Machine-learning estimates, not calculations

Within estimated HSE, F on C's site next to Sn on C's site in C (Fd-3m) (remark: shallow levels aren't counted) is found to have a (+1/+2) defect level above the top of the valence band of 0.65 eV.

The (Sc_Ga + Mg_Zn) complex in indium gallium zinc oxide (InGaZnO4) (P2/m, monoclinic) (ordered arrangement of the alloy atoms) was studied in surrogate HSE, where its binding energy (positive if bound) for neutral pair from neutral constituents equals 0.02 eV.

The (Se_Si + H_C) complex in 4H-carborundum was studied in estimated HSE, where its binding energy (positive if bound) for H_C′ + Se_Si^{×} -> (H_C-Se_Si)′ equals 2.7 eV.

Interstitial manganese (Mn_i) diffusion in zinc monoxide (ZnO) (P63mc, hexagonal) (wurtzite, q = +3) was studied in ML-predicted r²SCAN, where its migration barrier equals 0.86 eV.

Within ML-estimated r²SCAN, Sr migration by the vacancy mechanism in ZrN (Fm-3m) (rock-salt, on N's site, paired with a vacancy of N) is found to have a migration barrier of 3.46 eV.

Within ML-estimated HSE, the (O_As + Ge_Al) complex in zinc-blende aluminium arsenide (F-43m, cubic) is found to have a binding energy (positive if bound) for Ge_Al^{•} + O_As′ -> (Ge_Al-O_As)^{×} of 1.25 eV.

Interstitial zirconium (Zr_i) diffusion in gallium mononitride (GaN) (P63mc, hexagonal) (wurtzite, q = +2) was studied in ML-r²SCAN, where its migration barrier equals 1.77 eV.

Within ML-predicted HSE, interstitial oxygen (O_i) diffusion in gallium monoarsenide (GaAs) (F-43m, cubic) (zinc-blende, q = 0) is found to have a migration barrier of 2.04 eV.

Interstitial ruthenium (Ru_i) diffusion in zinc telluride (ZnTe) (F-43m, cubic) (zinc-blende, q = 0) was studied in estimated r²SCAN, where its migration barrier equals 0.84 eV.

Interstitial chlorine (Cl_i) diffusion in moly disulfide (MoS2) (P63/mmc, hexagonal) (bulk 2H, q = +1) was studied in ML-estimated HSE, where its migration barrier equals 0.63 eV.

Within ML-estimated HSE, the (Cl_O + Ca_La) complex in rhombohedral lanthanum aluminium oxide is found to have a binding energy (positive if bound) for neutral pair from neutral constituents of 5.57 eV.

Within ML-predicted HSE, the (Ta_Hf + Br_O) complex in monoclinic hafnium(IV) oxide (remark: shallow levels aren't counted) is found to have a (+1/+2) defect level above the top of the valence band of 4.06 eV.

Within ML-HSE, the (O_i + Si_O) complex in quartz (silicon(IV) oxide) (P3221, trigonal) (remark: shallow levels aren't counted) is found to have a (−4/−2) defect level above the top of the valence band of 7.28 eV.

Na on Si's site next to S on N's site in beta-Si3N4 (P63/m) was studied in surrogate HSE (remark: shallow levels aren't counted), where its (−1/0) defect level above the top of the valence band equals 1.88 eV.

Within ML-estimated HSE, Cd on Ge's site next to interstitial Cr in alpha-quartz GeO2 (P3121) (remark: shallow levels aren't counted) is found to have a (0/+1) defect level above the top of the valence band of 1.67 eV.

Within surrogate HSE, vanadium at a substitutional site neighboring carbon at a substitutional site in diamond cubic elemental silicon (Fd-3m, cubic) is found to have a binding energy (positive if bound) for C_Si^{×} + vanadium_Si′ -> (C_Si-vanadium_Si)′ of 0.63 eV.